## YPd5Al4 [P4/mmm]
ML-r2SCAN results
estimated band gap: 0.00 eV